Properties predicted by machine learning (not simulated directly).

Q: What does ML-DFT-r2SCAN give for NaIn3Cr2O8(OH)6 (R-3m)?
A: The highest zone-centre LO frequency is 3706 cm⁻¹.